A fitted model's guesses for known or invented materials:

According to ML-r²SCAN, HoN (Fm-3m, no. 225) (at 300 K) has an anharmonic linewidth/frequency (heat-capacity-weighted, %) of 1.72.
At the ML-r²SCAN level, Sn3Ga3Li4O12I (P-43n, no. 218) shows a Frohlich constant for electrons of 1.75.
At the ML-r²SCAN level, Zn3Pd2Sc (P6/mmm, no. 191) shows a stiffness matrix element C12 of 93 GPa.
At the ML-r²SCAN level, LaPd4In3 (R-3m) shows a lowest bare plasma energy over all polarisations of 3.89 eV.